Estimates from a network trained on simulations for possibly hypothetical materials (not simulated directly):

Q: What does ML-r2SCAN+rVV10 give for In12.4W10.1Ge6.8Ga3.3O67.4 glass (remark: a learned potential made the glass)?
A: The modulus of elasticity in tension is 66 GPa.

Q: What does ML-r2SCAN+rVV10 give for Al18.7Si14.1Ca5.4O61.8 glass (remark: a learned potential made the glass)?
A: The modulus of elasticity in tension is 92 GPa.

Task: estimate the ML-r2SCAN+rVV10 result for nickel-tellurium-sulfur glass (17 at.% Ni, 51 at.% Te and 32 at.% S) (remark: a learned potential made the glass).
Answer: modulus of elasticity in tension 22.6 GPa

Q: What does ML-r2SCAN+rVV10 give for Si27.6Al8.7B3.2O35.7N24.8 glass (remark: a learned potential made the glass)?
A: The modulus of elasticity in tension is 144 GPa.